At the ML-r²SCAN level, In3SbSe2 (Immm, orthorhombic) shows a K0 of 56 GPa.
According to ML-r²SCAN, Ag6Al2Sr (P4/mmm, tetragonal) has a K0 of 75 GPa.